Rough figures, taken from calculations and perturbed at random

MgO (Fm-3m), F on O's site next to Sc on Mg's site | approximate DFT-HSE06 | (+/0) charge transition level above the VBM 6.9 eV
baddeleyite-type HfO2, scandium-for-hafnium substitution neighboring a tungsten-for-hafnium substitution | approximate DFT-HSE06 | (-/2-) charge transition level above the VBM 4.8 eV
4H-SiC, arsenic-for-silicon substitution neighboring a carbon vacancy | approximate DFT-HSE06 (remark: at or just beyond a band edge in HSE06) | (-/2-) charge transition level above the VBM 3.42 eV
hexagonal GaN, beryllium-for-gallium substitution neighboring a calcium-for-gallium substitution | approximate DFT-HSE06 | acceptor ionization energy (0/-) 0.68 eV
α-Al2O3, lanthanum-for-aluminum substitution neighboring a zinc-for-aluminum substitution | approximate DFT-HSE06 (remark: La_Al–Zn_Al(+3) may not be converged; the host may rearrange around La_Al–Zn_Al(+2); the host may rearrange around La_Al–Zn_Al(+3)) | (3+/2+) charge transition level above the VBM 0 eV
ordered Hf0.5Zr0.5O2 (Pc, monoclinic), fluorine-for-oxygen substitution neighboring a lanthanum-for-hafnium substitution, ordered alloy structure | approximate DFT-HSE06 | acceptor ionization energy (0/-) 4.54 eV
monoclinic ZrO2 (P21/c), Ti on Zr's site next to a vacancy of Zr | approximate DFT-HSE06 (remark: some electrons of Ti_Zr–v_Zr(-5) may be the host's own; Ti_Zr–v_Zr(-5) may not be converged; Ti_Zr–v_Zr can rearrange into a lower defect) | (4-/5-) charge transition level above the VBM 4.72 eV
w-AlN, oxygen-for-nitrogen substitution neighboring a nitrogen vacancy | approximate DFT-HSE06 | (+/0) charge transition level above the VBM 3.96 eV